These calculated values have been blurred a little, so none is exact.

The approximate r2SCAN meta-GGA prediction for the E(+/-) - E_VBM of F on O's site in HfSiO4 (I41/amd) (remark: the host may rearrange around F_O(-1)) is about 4.88 eV.
For F replacing O complexed with Ga replacing Hf (F_O–Ga_Hf) in HfZrO4 (Pc, monoclinic, compositionally ordered alloy), the approximate r2SCAN meta-GGA minimum computed energy of the pair at 3.74 Å relative to the pair at its shortest separation (total charge 0) is about 0.35 eV.
We consider hexagonal VB2(10-12)/2H-AgAlO2(10-10) (remark: this method failed a lab check: a barrier's change between two metals on one substrate), for which the approximate r2SCAN+rVV10 with HSE06 band edges φBn is 0.62 eV.
For Hf replacing In complexed with an In vacancy defect (Hf_In–Vac_In) in InGaZnO4 (P2/m, monoclinic, compositionally ordered alloy) (remark: Hf_In–v_In can rearrange into a lower defect), we find the approximate r2SCAN meta-GGA metastable E(0/-) - E_VBM to be -0.3 eV.
The value we adopt for the approximate HSE06 hybrid DFT energy of the highest saddle point for an impurity jump of Te migration by the vacancy mechanism in BAs (F-43m, zinc-blende, on As's site, paired with a vacancy of As, charge -2) (remark: In r2SCAN the search met a form with two or more host atoms on other elements' sites, 8.0 eV under the path's top; The r2SCAN search in 64 sites also met a path whose top is at only about 7.8 eV; The program warned of excitonic_instability at the lowest form or on the highest hop, so an electronic state may not be the lowest) is 7.1 eV.
Within the approximate r2SCAN meta-GGA approximation, the relative energy E_rel on a lattice site in the 1st atomic plane of Si (main interface site taken as zero) for In in place of Ge or Si at the interface of Si0.75Ge0.25 on Si(001) (1.69×10¹⁴ per cm²) (remark: the alloy is an ordered stand-in) takes the value 0.10 eV.
For W on Hf's site next to a vacancy of O in monoclinic HfO2 (P21/c), the minimum computed energy of the pair at 4.98 Å relative to the pair at its shortest separation (total charge +4) at the approximate r2SCAN meta-GGA level of theory is about -0.4 eV.
Question: For Pb substituting for Ge or Si at the Si0.5Ge0.5/Si(001) heterointerface (1.69×10¹⁴/cm²) (remark: the alloy is an ordered stand-in), what is the interfacial segregation energy (Si bulk reference) in approximate HSE06 hybrid DFT? Answer: about -0.1 eV.
The approximate r2SCAN+rVV10 with HSE06 band edges prediction for the valence band step from the substrate to the film of F-43m CdTe(110) on F-43m ThNiSn(110) is -0.87 eV.
